{"formula": "SrO(210) surface", "sg": "Fm-3m, cubic", "xc": "ML-r2SCAN", "surface energy per unit area [J/m^2]": 0.98}
{"formula": "stack of two Nb2SiTe4 monolayers", "xc": "ML-r²SCAN+rVV10", "remark": "this method failed a lab check", "reversible work of separation per unit interface area [J/m^2]": 0.327}
{"formula": "Be2PN3", "sg": "Pnma, orthorhombic", "xc": "ML-r2SCAN", "hole effective mass mh* [m0]": 1.18}
{"formula": "amorphous SiO2–InSi3 interface", "xc": "ML-r2SCAN", "remark": "a learned potential made the glass; this method failed a lab check", "WF_eff [eV]": 4.09}
{"formula": "Zn3TeO2", "sg": "Cc, monoclinic", "case": "O antisite on the Zn site", "xc": "ML-r²SCAN+rVV10 with HSE06 band edges", "remark": "further charges may be stable", "charge-state transition level (+/0) referenced to the VBM [eV]": 0.45}
{"formula": "Sr2AlSi3", "sg": "Cm, monoclinic", "xc": "ML-r2SCAN", "formation energy [eV/atom]": -0.41}
{"formula": "Sr5Be10Sc4O21", "sg": "Imm2", "case": "interstitial Be", "xc": "ML-HSE06", "remark": "further charges may be stable", "charge-state transition level (+/0) referenced to the VBM [eV]": 4.66}
{"formula": "KBaSb(10-11) surface", "sg": "P63/mmc, hexagonal", "xc": "ML-r²SCAN+rVV10", "ionization potential (IP) [eV]": 2.48}
{"formula": "RbFeO2", "sg": "P42/ncm", "case": "neutral O vacancy, O-rich", "xc": "ML-r²SCAN+U", "formation energy [eV]": 4.23}
{"formula": "C11H23N3OS2", "sg": "P-1, triclinic", "case": "N vacancy diffusion, ion charge: 1, path: the easiest", "xc": "ML-HSE06 on a learned potential's paths", "diffusion energy barrier [eV]": 1.13}
{"formula": "(Cs,Rb)Ox-inserted amorphous SiO2/HfO2 (inserted cations: 75% Cs, 25% Rb)", "xc": "ML-r2SCAN", "remark": "a learned potential made the glass; this method failed a lab check; the HfO2 is largely crystalline", "ΔVt [V]": -2.193}
{"formula": "junction between PbTiO3 and Sr0.5Pb0.5SnO3 grown on NdScO3(001)", "xc": "an ML model of a dielectric-dependent hybrid+SOC", "remark": "this method failed a lab check", "conduction-band offset (Sr0.5Pb0.5SnO3 minus PbTiO3) [eV]": 0.39}